# Learned estimates of DFT results

We ran ML-r2SCAN on Ni3Th in No. 221 and found that its vibrational free energy at 298 K is -36 meV atom⁻¹.

We ran ML-r2SCAN on Mn2V7Cu2Ni10 in P1 and found that its vibrational free energy at 298 K is -1 meV atom⁻¹.

When GaSbSe3 in No. 160 is calculated with ML-r2SCAN+rVV10, the vibrational free energy at 298 K is -47 meV atom⁻¹.

We ran ML-r2SCAN on TlBiRuO6 in No. 163 and found that its vibrational free energy at 298 K is 22 meV atom⁻¹.

When Ta2TiAl in No. 225 is calculated with ML-r2SCAN, the vibrational free energy at 298 K is -19 meV atom⁻¹.

We ran ML-r2SCAN on ZrSi2O6 in No. 8 and found that its vibrational free energy at 298 K is 72 meV atom⁻¹.

We ran ML-r2SCAN on SrCuAs2O7 in No. 9 and found that its vibrational free energy at 298 K is 40 meV atom⁻¹.

When Mo2TeSe3 in No. 11 is calculated with ML-r2SCAN+rVV10, the vibrational free energy at 298 K is -13 meV atom⁻¹.

We ran ML-r2SCAN on Y4N2S3 in No. 12 and found that its vibrational free energy at 298 K is 11 meV atom⁻¹.

When Mg2RhPO6 in No. 4 is calculated with ML-r2SCAN, the vibrational free energy at 298 K is 68 meV atom⁻¹.

We ran ML-r2SCAN+rVV10 on VSe in P4/nmm and found that its vibrational free energy at 298 K is -12 meV atom⁻¹.

When Tl2CdGeS4 in No. 31 is calculated with ML-r2SCAN, the vibrational free energy at 298 K is -46 meV atom⁻¹.